Estimated by a model fitted to DFT

monoclinic HfO2 (space group P21/c), Se_O-W_Hf complex | ML-HSE06 (remark: shallow levels aren't counted) | -3/-4 thermodynamic level (from VBM) 5.64 eV
bixbyite In2O3, interstitial In beside substitutional W on the In sublattice | surrogate HSE06 (remark: shallow levels aren't counted) | (+4/+3) level measured from the valence band maximum 1.82 eV